Machine-learning estimates, not calculations

- P63/mmc C(0001) on Pbam Y4C5(010): ML-estimated r2SCAN+rVV10 work of separation 0.91 J/m²
- Os (0001) with a DyH2 (111) overlayer: ML-estimated r2SCAN+rVV10 work of separation 3.27 J/m²
- AgAlS2 (110) with a ZrRh3 (100) overlayer: ML-estimated r2SCAN+rVV10 (remark: this method failed a lab check: work of separation) work of separation 2.33 J/m²
- Ti9Se2 (010) with an Yb3Si5 (10-11) overlayer: ML-estimated r2SCAN+rVV10 work of separation 1.91 J/m²
- Al (111) with a LiPd (10-11) overlayer: ML-estimated r2SCAN+rVV10 work of separation 2.87 J/m²
- C2/c SrAl4O7(001) on I-42d CuInTe2(110): ML-estimated r2SCAN+rVV10 work of separation 0.55 J/m²
- Ni3S2 (01-12) with a Ta4AlC3 (0001) overlayer: ML-estimated r2SCAN+rVV10 work of separation 3.76 J/m²
- P-3m1 SnS2(0001) on R-3m RbNdS2(0001): ML-estimated r2SCAN+rVV10 work of separation 0.3 J/m²